CaFeO2 [R-3m]
functional: ML-r²SCAN+U shifted to the HSE06 gap
n(589 nm): 2.09

C3Hf2Zr [Pnma]
functional: ML-r2SCAN meta-GGA
interband part of Im ε(ω) at a photon energy of 0.75 eV: 27.3

AsNdSeZn [R3m], Mn_Zn, defect formation energy minimized over growth conditions
functional: ML-r²SCAN with HSE06 band edges
remark: further charges may be stable
formation energy (charge 0, Fermi level at VBM): 0.04 eV

Bi2Pd7Sc [I4/mmm]
functional: ML-r2SCAN meta-GGA
negative of the ratio of the real to the imaginary part of the permittivity at 633 nm: 0.14